Note: every value here is a machine-learned estimate of the named method's result; none was calculated or measured. Some random noise has been added.

As for the interface between Ta(110) and Ta<sub>2</sub>O<sub>5</sub>(100) containing H at a coverage of 1.00 ML (remark: not checked against measurements), the relaxed separation energy per unit area with ML-estimated r2SCAN meta-GGA comes out at 0.8 J m⁻².
The value we adopt for the ML-estimated r2SCAN+rVV10 relaxed work of adhesion of the Cu(111)/Li<sub>2</sub>SiO<sub>3</sub>(100) interface after the addition of 1/2 ML of B (remark: this method failed a lab check: a work of adhesion's change between two substrates) is 1.0 J m⁻².
Evaluating the relaxed separation work (lower of the values for leaving the impurity on the film or on the substrate) for the interface between Cu(001) and MoB(112) containing 1.0e15 atoms/cm² of Al (remark: this method has passed no lab check, and failed one on pairs that react) with ML-estimated r2SCAN+rVV10 gives 3.55 J m⁻².
As for Au(111) on VB(101) with 13.3 atoms/nm² of F between them (remark: not checked against measurements), the film-substrate work of separation (including relaxation, with the impurity remaining on the surface where it is more stable) with ML-estimated r2SCAN meta-GGA comes out at about 0.1 J m⁻².
The predicted interfacial work of separation for In(101)/baddeleyite-type ZrO<sub>2</sub>(111) with 2.7e14 atoms/cm² of F between film and substrate (remark: not checked against measurements), using ML-estimated r2SCAN meta-GGA, is 0.6 J m⁻².
